Estimates, from a fitted model

Columns: ML-estimated heat of formation [eV/atom]; ML-estimated indentation hardness [gigapascals]; ML-estimated thermal conductivity [W/(cm K)]; ML-estimated highest zone-centre phonon frequency [wavenumbers]
K9Na5Se7O27 = -1.62, 1.5, 0.016, 912
I2O7 = -0.14, 3.0, 0.056, 910
GaRhSe3 (gallium rhodium selenide) = -0.62, 3.8, 0.029, 283
BaYb2O4 (barium ytterbium oxide) = -3.55, 7.4, 0.028, 596
Cs2AgNdBr6 (cesium silver neodymium bromide) = -1.89, 0.79, 0.0033, 183
K3Ca3Nb3N8 (potassium calcium niobium nitride) = -1.05, 5.4, 0.036, 845
intermetallic Lu2Ni7 = -0.40, 5.3, 0.23, 285
Na2CuO2 (sodium copper oxide) = -1.35, 3.6, 0.042, 599
hexagonal Na10N3Br [#187] = -0.33, 1.9, 0.029, 440
Cr1.92Ni0.08As0.914 = -0.22, 5.9, 0.044, 312
Cl6K2LuRb [Fm-3m] = -2.43, 0.47, 0.011, 292
RbAs3 (rubidium arsenide) = -0.28, 1.6, 0.012, 320
KH2 (potassium hydride) = -0.25, 0.9, 0.047, 1444
Rb3Au3XeF14 = -1.68, 1.1, 0.0077, 584
As4Si3O12 = -2.18, 5.1, 0.036, 1048